Compound; Symmetry; Case; Functional; Remark; Result
Cs3FeH5; I4/mcm; -; ML-DFT (r2SCAN); -; static dielectric constant 9
orthorhombic Nd₁₁Al₄Ge₉; Cmmm; (110) face; ML-RPBE; -; adsorption energy of O by RPBE -2.3 eV
Ge; I41/amd; dilute Ag solute; ML-DFT (r2SCAN); -; heat of solution from its element 1.1 eV
orthorhombic Ag₃NbF₈; C222; (041) face; ML-r2SCAN+rVV10; -; ionization energy 6.8 eV
orthorhombic Zn₂FeO₂N; Cmc2₁; antisite Fe on the Zn sublattice; ML-hybrid DFT (HSE06); further charges may be stable; transition level above valence band (+1/0) 1.7 eV
tetragonal Ho₂AuAl₂; P4/mbm; -; ML-DFT (r2SCAN); -; plasma frequency 3.3 eV
trigonal Sr₃Se₂S; P3̄m1; -; ML-r2SCAN+rVV10; -; mean electron effective mass 0.4 m_e
W2B on Cd2SeTe(001); -; -; ML-DFT (r2SCAN); -; interface energy 2.0 J/m²
kesterite Cu₂BeSnSe₄; -; interstitial Li; an ML model of the study of a defect (r2SCAN, against HSE06's band edges); further charges may be stable; defect's formation energy in mid-gap, under the growth that favours it 0.9 eV
largely disordered Zr3Tc on amorphous Al2O3; -; -; ML-DFT (r2SCAN); "a learned potential made the glass; this method failed a lab check"; effective work function 3.6 eV
hexagonal Zr₃Os₃Ge₂B; P6̄2m; (112̄1) face; ML-DFT (r2SCAN); -; surface energy 2.2 J/m2
Nb5Si3 on BP(001); -; -; ML-DFT (r2SCAN); -; interface energy 1.7 J/m²
Ti3Si2Ge3O16; Cmc21; -; ML-DFT (r2SCAN); -; electronic permittivity by r2SCAN 4.3
tetragonal Sc₄Cu₆AsSe₃S₄; I4/mmm; -; ML-DFT (r2SCAN); -; formation energy -1.1 eV/atom
orthorhombic Y₅Ga₄; Pnma; -; ML-DFT (r2SCAN); -; bulk modulus 64 GPa
AgMg(110) on top of rutile-type GeO₂(100); -; -; ML-r2SCAN+rVV10; this method failed a lab check; work of separation 1.6 J/m²
amorphous Ga₀.₈₈Y₀.₁₂O₁.₅; -; -; ML-DFT (r2SCAN); a learned potential made the glass; formation energy -2.4 eV/atom
CaNb2Cu2Se4O; P-4m2; -; ML-DFT (r2SCAN); -; shear modulus 31 GPa
monoclinic CaZnAl₄O₈; P2₁/m; -; ML-hybrid DFT (HSE06); -; static dielectric constant 13
orthorhombic Mg₂Pt₅Rh₅; Pmmm; -; ML-DFT (r2SCAN); -; estimated band gap 0.0 eV
RhPb₂ contact to CdSe(0001̄); -; -; ML-DFT (r2SCAN); -; interface energy 0.3 J/m²
rhombohedral CaZr₃Sb₄; R3̄m; -; ML-r2SCAN, from the Fermi surface; -; mean plasma frequency 3.1 eV
amorphous Hf₀.₆₄Ti₀.₁₈Zr₀.₁₁Si₀.₀₇O₂; -; -; ML-DFT (r2SCAN); a learned potential made the glass; static dielectric constant 20
Zr2Nb4In; R3; -; ML-r2SCAN+rVV10; -; formation energy 0.0 eV/atom